Properties predicted by machine learning for materials that may not exist (not first-principles results)

crystalline IrNi on Al2O3 by ML-r2SCAN meta-GGA (remark: a learned potential made the glass; this method failed a lab check) → effective workfunction Φ_eff 5.13 eV
PbPt on SiO2 by ML-r2SCAN meta-GGA (remark: a learned potential made the glass; this method failed a lab check) → effective workfunction Φ_eff 3.85 eV
crystalline CdNb on amorphous HfSiO4 with 2 O/nm² between them by ML-r2SCAN meta-GGA (remark: a learned potential made the glass; this method failed a lab check) → effective workfunction Φ_eff 4.20 eV
IrMg on HfO2 by ML-r2SCAN meta-GGA (remark: a learned potential made the glass; this method failed a lab check) → effective workfunction Φ_eff 3.51 eV
crystalline Rh3ScN4 on HfO2 by ML-r2SCAN meta-GGA (remark: a learned potential made the glass; this method failed a lab check) → effective workfunction Φ_eff 4.17 eV
crystalline TiZrN2 on HfSiO4, with 4.5 interfacial O atoms per nm² by ML-r2SCAN meta-GGA (remark: a learned potential made the glass; this method failed a lab check) → effective workfunction Φ_eff 4.91 eV
Al3Zn on SiO2 by ML-r2SCAN meta-GGA (remark: a learned potential made the glass; this method failed a lab check) → effective workfunction Φ_eff 3.89 eV
crystalline Ru3Sc on HfO2 by ML-r2SCAN meta-GGA (remark: a learned potential made the glass; this method failed a lab check) → effective workfunction Φ_eff 4.06 eV
La3Rh on ZrO2 by ML-r2SCAN meta-GGA (remark: a learned potential made the glass; this method failed a lab check) → effective workfunction Φ_eff 3.57 eV
PdZr on HfO2 by ML-r2SCAN meta-GGA (remark: a learned potential made the glass; this method failed a lab check) → effective workfunction Φ_eff 3.62 eV
crystalline Hf3WN4 on ZrO2, with 4.5 interfacial O atoms per nm² by ML-r2SCAN meta-GGA (remark: a learned potential made the glass; this method failed a lab check) → effective workfunction Φ_eff 3.93 eV
Hf3La on HfO2, with 2 interfacial O atoms per nm² by ML-r2SCAN meta-GGA (remark: a learned potential made the glass; this method failed a lab check) → effective workfunction Φ_eff 3.34 eV
Ta3Al on amorphous HfSiO4 with 4.5 O/nm² between them by ML-r2SCAN meta-GGA (remark: a learned potential made the glass; this method failed a lab check) → effective workfunction Φ_eff 4.25 eV
CuTc on ZrO2, with 2 interfacial O atoms per nm² by ML-r2SCAN meta-GGA (remark: a learned potential made the glass; this method failed a lab check) → effective workfunction Φ_eff 4.40 eV
crystalline Pt3NbN4 on Al2O3, with 7 interfacial O atoms per nm² by ML-r2SCAN meta-GGA (remark: a learned potential made the glass; this method failed a lab check) → effective workfunction Φ_eff 6.00 eV
CaSi on HfSiO4 by ML-r2SCAN meta-GGA (remark: a learned potential made the glass; this method failed a lab check) → effective workfunction Φ_eff 3.68 eV